* BaCe₃Au₂ [C2/m]: ML-r2SCAN meta-GGA ω_p,max 1.90 eV
* Zr₅In₅S₁₂ [P6₃/mcm]: ML-r2SCAN meta-GGA ω_p,max 1.98 eV
* Dy₂Fe₅Si₄ [Fmmm]: ML-r2SCAN meta-GGA ω_p,max 2.23 eV
* Y2ScZnSb [P4/mmm]: ML-r2SCAN meta-GGA ω_p,max 2.58 eV
* Pd₅Zn₂ [I4/mmm]: ML-r2SCAN meta-GGA ω_p,max 4.91 eV
* La₂Pt₃Rh₅ [Ibam]: ML-r2SCAN meta-GGA ω_p,max 3.11 eV
* VRuSb [Pnma]: ML-r2SCAN meta-GGA ω_p,max 1.56 eV
* Ge₃Te₄ [C2/m]: ML-r²SCAN+rVV10 ω_p,max 3.99 eV
* Sr₃Zn₁₀Pt₄W [P2₁/c]: ML-r2SCAN meta-GGA ω_p,max 3.27 eV
* BaCuTe2S4 [I-42m]: ML-r2SCAN meta-GGA ω_p,max 3.51 eV
* Zr₅Zn₄Ni₂Ge₆Pd₃ [R-3m]: ML-r2SCAN meta-GGA ω_p,max 2.62 eV
* MgRuNiBa [Pmmm]: ML-r2SCAN meta-GGA ω_p,max 4.25 eV
* HfMnGa [P6₃/mmc]: ML-r2SCAN meta-GGA ω_p,max 3.70 eV
* PaSnSi [Cmcm]: ML-r2SCAN meta-GGA ω_p,max 4.02 eV
* Dy2Zn15Al2 [R-3m]: ML-r2SCAN meta-GGA ω_p,max 4.60 eV
* TaSc₂Sm₂ [I4/mmm]: ML-r2SCAN meta-GGA ω_p,max 3.32 eV